Formula, Space group, System, Theory, Remark, Transition level above valence band (0/-1) [eV]
MgCdSe2, P-4m2, Sb on Se's site, ML-r2SCAN with HSE06 band edges, further charges may be stable, 1.4
RhZrSb, F4̄3m, Ge on the Sb site, ML-HSE06, further charges may be stable, 0.0